ML-r²SCAN predicts that ZrZn₃Ni₂Ge₆ (P3m1) has a bulk modulus K of 103 GPa.
ML-r2SCAN+rVV10 gives CsRb4Bi4 (C2/m) a bulk modulus K of 13.2 GPa.
ML-r2SCAN+rVV10 predicts that Cs2MgSe2 (P42/nmc) has a bulk modulus K of 21.4 GPa.
ML-r2SCAN+U+rVV10 gives Ba₂MoO₄ (Cmce) a bulk modulus K of 121 GPa.